Surrogate-model predictions

{"formula": "monoclinic molybdenum dioxide (10-1) deposited on tetragonal pentatungsten trisilicide (101)", "xc": "surrogate r²SCAN+rVV10", "work of separation [J/m²]": 2.69}
{"formula": "trigonal silicon ditelluride (0001) deposited on bcc cesium(110)", "xc": "surrogate r²SCAN+rVV10", "work of separation [J/m²]": 0.92}
{"formula": "tetragonal Ta2Ni(101) deposited on orthorhombic ZrPtGe(100)", "xc": "surrogate r²SCAN+rVV10", "work of separation [J/m²]": 4.1}
{"formula": "cubic manganese sulfide (100) deposited on zircon-type calcium chromate (101)", "xc": "surrogate r²SCAN+rVV10", "work of separation [J/m²]": 0.79}
{"formula": "hexagonal Pt2Si3(10-10) deposited on titanium disilicide (111) [Fddd]", "xc": "surrogate r²SCAN+rVV10", "work of separation [J/m²]": 2.34}
{"formula": "hexagonal magnesium(10-10) deposited on orthorhombic CaTi2O4(010)", "xc": "surrogate r²SCAN+rVV10", "work of separation [J/m²]": 1.7}
{"formula": "tetragonal Bi2OS2(001) deposited on titanium dioxide (110) [P4_2/mnm]", "xc": "surrogate r²SCAN+rVV10", "work of separation [J/m²]": 0.47}
{"formula": "tetragonal Cr5B3(112) deposited on L12 CuAu3(100)", "xc": "surrogate r²SCAN+rVV10", "work of separation [J/m²]": 3.69}
{"formula": "P63/mmc Pm(0001) on Fm-3m PmPo(100)", "xc": "surrogate r²SCAN+rVV10", "work of separation [J/m²]": 1.7}
{"formula": "Chevrel-phase Mo3Te4(10-11) deposited on fcc silver(111)", "xc": "surrogate r²SCAN+rVV10", "work of separation [J/m²]": 1.12}
{"formula": "tetragonal Zr2Ni(101) deposited on hexagonal carbon(0001)", "xc": "surrogate r²SCAN+rVV10", "work of separation [J/m²]": 1.2}
{"formula": "antifluorite diiridium phosphide (100) deposited on hexagonal tungsten carbide (11-20)", "xc": "surrogate r²SCAN+rVV10", "work of separation [J/m²]": 5.95}
{"formula": "trigonal tin disulfide (0001) deposited on tetragonal Ga2AsP(112) [zincblende (110)]", "xc": "surrogate r²SCAN+rVV10", "work of separation [J/m²]": 0.21}
{"formula": "bcc sodium(110) deposited on tetragonal zinc tin phosphide (101)", "xc": "surrogate r²SCAN+rVV10", "remark": "this method failed a lab check: work of separation", "work of separation [J/m²]": 1.33}
{"formula": "cubic sodium chloride (110) deposited on cubic magnesium stannide (110)", "xc": "surrogate r²SCAN+rVV10", "work of separation [J/m²]": 0.46}
{"formula": "trigonal MgO2H2(0001) deposited on tetragonal Rb2HgO2(001)", "xc": "surrogate r²SCAN+rVV10", "work of separation [J/m²]": 0.34}
{"formula": "rock-salt neodymium antimonide (100) deposited on cubic cobalt disilicide (111)", "xc": "surrogate r²SCAN+rVV10", "work of separation [J/m²]": 1.77}
{"formula": "P6/mmm TaB2(10-11) on P63/mmc Mg(0001)", "xc": "surrogate r²SCAN+rVV10", "work of separation [J/m²]": 1.91}
{"formula": "monoclinic Ga4GeO8(001) deposited on stannite Cu2CdGeTe4(110)", "xc": "surrogate r²SCAN+rVV10", "work of separation [J/m²]": 0.64}
{"formula": "cubic TbHg(100) deposited on tetragonal TiAlN2(001) [rock salt (100)]", "xc": "surrogate r²SCAN+rVV10", "work of separation [J/m²]": 2.34}
{"formula": "cubic cadmium sulfide (110) deposited on tetragonal krypton difluoride (112)", "xc": "surrogate r²SCAN+rVV10", "work of separation [J/m²]": 0.47}
{"formula": "hexagonal hafnium diboride (0001) deposited on orthorhombic scandium monogermanide (111)", "xc": "surrogate r²SCAN+rVV10", "work of separation [J/m²]": 3.62}
{"formula": "Pm-3m YbPd(110) on P21/c TaON(100)", "xc": "surrogate r²SCAN+rVV10", "remark": "this method failed a lab check: work of separation", "work of separation [J/m²]": 1.99}
{"formula": "hexagonal technetium(0001) deposited on antiperovskite Ti3AlN(110)", "xc": "surrogate r²SCAN+rVV10", "work of separation [J/m²]": 4.84}